Co<sub>4</sub>Ge<sub>3</sub>MgOs<sub>2</sub> (#212)
functional: ML-r2SCAN meta-GGA
plasma frequency: 2.0 eV

BiInSnSr (#47)
functional: ML-r2SCAN+rVV10
plasma frequency: 6.4 eV

F<sub>2</sub>NbTe (#148)
functional: ML-r2SCAN+rVV10
plasma frequency: 3.3 eV

LaPtAsN (Pm-3m)
functional: ML-r2SCAN meta-GGA
plasma frequency: 4.5 eV

Ga<sub>6</sub>IrY (#123)
functional: ML-r2SCAN meta-GGA
plasma energy in r2SCAN: 5.3 eV

BaAuAg4 (Cmcm)
functional: ML-r2SCAN meta-GGA
plasma frequency: 4.3 eV

CInSbSc<sub>2</sub> (#123)
functional: ML-r2SCAN meta-GGA
plasma frequency: 3.4 eV

NTi<sub>2</sub>W (#63)
functional: ML-r2SCAN meta-GGA
plasma frequency: 4.0 eV

LaSb<sub>20</sub>Ti<sub>2</sub> (#227)
functional: ML-r2SCAN meta-GGA
plasma frequency: 1.9 eV

Y2MgMnC (P4/mmm)
functional: ML-r2SCAN meta-GGA
plasma frequency: 2.5 eV

AuK<sub>2</sub>Zn (#160)
functional: ML-r2SCAN meta-GGA
plasma frequency: 4.3 eV

SrPd9Nb3 (C2/m)
functional: ML-r2SCAN meta-GGA
plasma frequency: 2.7 eV

YMoAs (P-62m)
functional: ML-r2SCAN meta-GGA
plasma frequency: 2.3 eV

SiFePtSb (F-43m)
functional: ML-r2SCAN meta-GGA
plasma frequency: 3.3 eV

YIr2ZnGa (Imm2)
functional: ML-r2SCAN meta-GGA
plasma frequency: 4.2 eV

Ag<sub>5</sub>La<sub>8</sub>Pd<sub>5</sub>Ru<sub>4</sub> (#44)
functional: ML-r2SCAN meta-GGA
plasma frequency: 2.2 eV